Approximate values: calculated results with some random noise added.

The approximate HSE06 number for the migration energy (E_m) for three-dimensional transport of Mg(i) diffusion in tetragonal O3SrTi (I4/mcm, charge state +2) is about 0.5 eV.
Approximate HSE06 puts the trap depth E_c − E_t (2+/1+) for La on Zr's site next to Mg on Hf's site in HfZrO4 (Pc, an ordered alloy) (remark: the host may rearrange around La_Zr–Mg_Hf(+2); the host may rearrange around La_Zr–Mg_Hf(+1)) at about 5.50 eV.
With approximate HSE06, the complex binding energy (positive means attraction) for neutral pair from neutral constituents for a germanium atom occupying an aluminum lattice site adjacent to a hafnium atom occupying an aluminum lattice site in wurtzite AlN is 1.63 eV.
For the HgMgS (Hg content 12.5%)/MgS heterojunction (substrate: GaAs(001)), approximate HSE06 + spin-orbit coupling gives the VBM of the first layer relative to the second layer as 0.31 eV.
Our approximate HSE06 estimate of the trap depth E_c − E_t (0/1−) for a silicon atom occupying a gallium lattice site adjacent to a phosphorus-site vacancy in zinc-blende GaP (F-43m) (remark: Si_Ga–v_P can rearrange into a lower defect) is 1.04 eV.
The value we adopt for the approximate HSE06 metastable trap depth E_c − E_t (1+/0) of substitutional carbon adjacent to a fluorine interstitial in diamond cubic Si is about 0.21 eV.
For the Ta(110)/zinc blende-structured BAs(110) interface, approximate r²SCAN+rVV10 with HSE06 band edges gives the Schottky barrier height for electrons as about 1.82 eV.
The table lists the approximate HSE06 migration barrier in the (1 0 0) plane for diffusion of the F(O)-V(O) complex in monoclinic O2Zr (P2_1/c, charge state +1) as about 2.73 eV.
For the CBM of the top layer relative to the bottom layer for SnSe2 on MgAl2S4, the approximate r²SCAN+rVV10 with HSE06 band edges value is -2.5 eV.
The entry for a sulfur atom occupying a carbon lattice site adjacent to a titanium atom occupying a silicon lattice site in 4H-CSi (P6_3mc) records the approximate HSE06 trap level E_t − E_v (2+/1+) as about 1.81 eV.
In the case of an indium atom occupying a gallium lattice site adjacent to a gallium-site vacancy in β-Ga2O3 (C2/m) (remark: In_Ga–v_Ga can rearrange into a lower defect; v_Ga can rearrange into a lower defect), the complex binding energy (positive means attraction) for (In(Ga)-V(Ga))^0 from In(Ga)^0 + V(Ga)^0 from approximate PBE0 is about 0.07 eV.
The complex binding energy (positive means attraction) for neutral pair from neutral constituents for a germanium-site vacancy adjacent to a germanium-site vacancy in zinc-blende Si0.5Ge0.5 (chemically ordered alloy) (remark: v_Ge–v_Ge(0) can rearrange into a lower defect; v_Ge(0) can rearrange into a lower defect), according to approximate HSE06, is about 1.39 eV.
The diffusional activation energy that approximate r²SCAN assigns to diffusion of the Pd(Cu)-V(Cu) complex in fcc Cu (Fm-3m) is 2.23 eV.
Using approximate PBE0, we find that the complex binding energy (positive means attraction) for (Ca(Y)-Si(Y))^1+ from Ca(Y)^1- + Si(Y)^2+ for a calcium atom occupying an yttrium lattice site adjacent to a silicon atom occupying an yttrium lattice site in cubic O3Y2 is about 0.4 eV.
The predicted complex binding energy (positive means attraction) for neutral pair from neutral constituents for a carbon atom occupying an oxygen lattice site adjacent to a copper interstitial in low quartz (O2Si), using approximate HSE06, is 4.38 eV.
With the approximate HSE06 functional, the trap depth E_c − E_t (2+/1+) for a scandium atom occupying a magnesium lattice site adjacent to a magnesium-site vacancy in cubic MgO (Fm-3m) works out to 6.44 eV.
Result for diffusion of the Au(Ir)-V(Ir) complex in fcc Ir (Fm-3m), approximate r²SCAN level, vacancy formation energy: 1.92 eV.
